ML-r²SCAN gives As$_{3}$Se$_{4}$ [C2/m] a direction-averaged coefficient of linear thermal expansion (CLTE) at 300 K of 21.8 ppm/°C. ML-r2SCAN+U predicts that lanthanum titanium trioxide [Pnma] has a direction-averaged coefficient of linear thermal expansion (CLTE) at 300 K of 8.8 ppm/°C. ML-r2SCAN, quasi-harmonic to first order predicts that Er$_{2}$SiO$_{4}$Se [Pbcm] has an average linear CTE at 300 K (r2SCAN) of 9.1 ppm/°C. ML-r²SCAN gives Ca2Ga3SiP12C9 [Pm] a direction-averaged coefficient of linear thermal expansion (CLTE) at 300 K of 5.6 ppm/°C. ML-r2SCAN, quasi-harmonic to first order predicts that In$_{6}$RhBa [P4/mmm] has an average linear CTE at 300 K (r2SCAN) of 15.4 ppm/°C. ML-r²SCAN predicts that CsFeS$_{2}$O$_{8}$ [I$\bar{4}$] has a direction-averaged coefficient of linear thermal expansion (CLTE) at 300 K of 21.1 ppm/°C. ML-r²SCAN gives GaAl$_{2}$Sc$_{3}$O$_{9}$ [P2$_{1}$/c] a direction-averaged coefficient of linear thermal expansion (CLTE) at 300 K of 6.5 ppm/°C. ML-r2SCAN, quasi-harmonic to first order predicts that CuPt$_{3}$Ba$_{8}$ [R$\bar{3}$m] has an average linear CTE at 300 K (r2SCAN) of 15.9 ppm/°C. ML-r2SCAN, quasi-harmonic to first order predicts that Be$_{15}$Al$_{8}$As$_{9}$ [P$\bar{4}$m2] has an average linear CTE at 300 K (r2SCAN) of 12.4 ppm/°C. ML-r²SCAN gives RuCa$_{4}$O$_{6}$ [P1] a direction-averaged coefficient of linear thermal expansion (CLTE) at 300 K of 10.3 ppm/°C. ML-r2SCAN, quasi-harmonic to first order gives FeBi$_{2}$B$_{3}$PbS$_{6}$O$_{6}$ [Ibam] an average linear CTE at 300 K (r2SCAN) of 11.6 ppm/°C. ML-r²SCAN predicts that Ga$_{4}$ZnMg$_{2}$ [I4/mmm] has a direction-averaged coefficient of linear thermal expansion (CLTE) at 300 K of 20.5 ppm/°C. ML-r2SCAN, quasi-harmonic to first order predicts that Rh$_{7}$Fe [Im$\bar{3}$m] has an average linear CTE at 300 K (r2SCAN) of 8.9 ppm/°C. ML-r²SCAN predicts that Sc15In16SbO48 [Ima2] has a direction-averaged coefficient of linear thermal expansion (CLTE) at 300 K of 7.0 ppm/°C. ML-r²SCAN predicts that YScO$_{3}$ [R$\bar{3}$c] has a direction-averaged coefficient of linear thermal expansion (CLTE) at 300 K of 6.6 ppm/°C. ML-r2SCAN, quasi-harmonic to first order gives Fe$_{3}$Mg$_{3}$IO$_{11}$ [R$\bar{3}$] an average linear CTE at 300 K (r2SCAN) of 7.9 ppm/°C. ML-r2SCAN, quasi-harmonic to first order predicts that Al$_{3}$O$_{3}$P [P6$_{3}$/m] has an average linear CTE at 300 K (r2SCAN) of 2.3 ppm/°C. ML-r2SCAN, quasi-harmonic to first order gives OsRe$_{4}$C [Pmm2] an average linear CTE at 300 K (r2SCAN) of 4.7 ppm/°C. ML-r²SCAN predicts that CeHf3Se8 [P1] has a direction-averaged coefficient of linear thermal expansion (CLTE) at 300 K of 12.7 ppm/°C. ML-r2SCAN, quasi-harmonic to first order gives Ga$_{7}$NiLa$_{2}$ [I4$_{1}$md] an average linear CTE at 300 K (r2SCAN) of 13.7 ppm/°C. ML-r2SCAN, quasi-harmonic to first order predicts that TeSeO$_{4}$ [P4$_{2}$/n] has an average linear CTE at 300 K (r2SCAN) of 19.5 ppm/°C. ML-r2SCAN, quasi-harmonic to first order predicts that Ca14Zn7ReN16 [I4/mmm] has an average linear CTE at 300 K (r2SCAN) of 11.2 ppm/°C. ML-r²SCAN predicts that TiSi$_{3}$As$_{8}$ [Pnma] has a direction-averaged coefficient of linear thermal expansion (CLTE) at 300 K of 7.8 ppm/°C. ML-r2SCAN, quasi-harmonic to first order predicts that TbCr6Ge2As4 [P6/mmm] has an average linear CTE at 300 K (r2SCAN) of 13.4 ppm/°C. ML-r²SCAN predicts that ordered HgAs$_{1.5}$P$_{0.5}$ [P2$_{1}$] has a direction-averaged coefficient of linear thermal expansion (CLTE) at 300 K of 11.3 ppm/°C. ML-r²SCAN predicts that Y$_{5}$Ge$_{3}$ [I4/mcm] has a direction-averaged coefficient of linear thermal expansion (CLTE) at 300 K of 11.9 ppm/°C. ML-r2SCAN, quasi-harmonic to first order gives In$_{4}$CuPt$_{5}$ [Pmm2] an average linear CTE at 300 K (r2SCAN) of 12.0 ppm/°C. ML-r2SCAN+rVV10, quasi-harmonic to first order gives GaICl$_{2}$ [Pnma] an average linear CTE at 300 K (r2SCAN) of 31.5 ppm/°C. ML-r2SCAN+rVV10 gives Tm2CdHgTe5 [P-1] a direction-averaged coefficient of linear thermal expansion (CLTE) at 300 K of 11.1 ppm/°C. ML-r²SCAN predicts that MnB$_{2}$WN$_{2}$ [P6$_{2}$22] has a direction-averaged coefficient of linear thermal expansion (CLTE) at 300 K of 5.2 ppm/°C. ML-r2SCAN, quasi-harmonic to first order gives Sr$_{3}$CaCdSi$_{2}$Pt$_{2}$O$_{3}$ [P1] an average linear CTE at 300 K (r2SCAN) of 11.7 ppm/°C. ML-r2SCAN, quasi-harmonic to first order predicts that BiLuO3 [Pnma] has an average linear CTE at 300 K (r2SCAN) of 6.5 ppm/°C.